Throughout this document, values are a machine-learned model's estimates of what the named functional would produce, not calculations or measurements. Some random noise has been added.

If you need the defect-defect binding energy for orthorhombic Si2N2O with the As-on-O substitution sitting right next to F substituting for O (remark: all defects neutral), ML-HSE06 gives about 3.7 eV.
Turning to Au at an interstitial site added to a cluster of three Sn substituted next to a vacancy in germanium (remark: all defects neutral), the ML-HSE06 interstitial-to-cluster binding energy amounts to 3.18 eV.
Estimated total binding energy (fully separated minus clustered, neutral charge states throughout) for a complex of one vacancy and one In and one Ga on adjoining lattice sites in Ge (ML-HSE06): about 1.8 eV.
Note on the Hf_Ge substitutional defect and N at an interstitial site in adjacent positions in the Ge (Fd-3m) lattice (remark: all defects neutral): binding energy with ML-HSE06 is 2.6 eV.
The entry for a film of Ta(110) on HfO2(101) (tetragonal zirconia structure) with N at an areal density of 3.0 nm^-2 at the interface (remark: not checked against measurements) records the ML-r2SCAN work of separation (relaxed, with the impurity staying on whichever surface gives the lower energy) as about 1.6 J/m².
Based on ML-HSE06, the binding energy (separated minus paired, all defects neutral) for the first-neighbour pair formed by the Si-on-O substitution and Ba substituting for Sc in Sc2O3 (Ia-3) is estimated at 1.6 eV.
When the Ag_i defect next to Cu occupying one Ge site in germanium is treated with ML-HSE06, the neutral-pair binding energy (positive when the pair is more stable than its separate neutral parts) is 1.5 eV.
The value we adopt for the ML-r2SCAN segregation energy per atom (most stable interface position minus a position inside the semiconductor) of an extra W atom between lattice sites at the interface of TiSe on Si(001) (remark: an idealized interface) is about -1.4 eV.
With exchange and correlation described by ML-HSE06, the defect-pair binding energy for Al on the Si sublattice and a single Zn atom replacing Si side by side in Si (Fd-3m) (remark: all defects neutral) is about 0.4 eV.
In the case of TaRh3 on Si(110) with one Sb atom in place of a host Si atom at the interface (remark: an idealized interface), the bulk-to-interface transfer energy (dopant energy at the best interface site minus that in the semiconductor) from ML-r2SCAN is about -0.9 eV.
The ML-HSE06 result for the interstitial detachment energy (cost of moving the added interstitial far from the cluster, all species neutral) of the F_i defect attached to a cluster of two C substituted next to a vacancy in germanium is 2.4 eV.
For a single Cu interstitial and Na on the Ge sublattice side by side in SiGe, ordered as zinc blende (the real alloy is random), ML-HSE06 gives the binding energy (cost of moving the two defects far apart, all species neutral) as 2.2 eV.
For the Zr_Mg substitutional defect in the first coordination shell of an extra Ni atom between lattice sites in rock-salt MgO, we find the ML-HSE06 pair binding strength (energy by which the neutral pair lies below its separate neutral constituents) to be 1.9 eV.
Result for a complex of one W atom in place of a host In atom and Te substituting for As at nearest-neighbour separation in InGaAs2, ML-HSE06 level, neutral complex binding energy: 0.4 eV.
Here the relaxed separation work (lower of the values for leaving the impurity on the film or on the substrate) for NiAl(110) bonded to CrB-type VB(101) with an amount of N equivalent to 1/2 ML in between (remark: not checked against measurements) is given by ML-r2SCAN as 1.7 J/m2.
If ML-HSE06 is used for Hf at an interstitial site next to substitutional Sn on the Ge site in SiGe, ordered as zinc blende (the real alloy is random), the resulting pair binding energy (energy of the isolated neutral defects minus that of the neutral pair) is 0.5 eV.
In the ML-HSE06 description of a single O interstitial and Mg substituting for Si on neighbouring sites in SiGe (remark: all defects neutral), the defect-pair binding energy is 0.5 eV.
